Approximate values from a learned model for known or invented materials.

crystal, space group, method, interband ε2 (5 eV)
Zr2Ir3Si4, Cmce, ML-DFT (r2SCAN), 11.3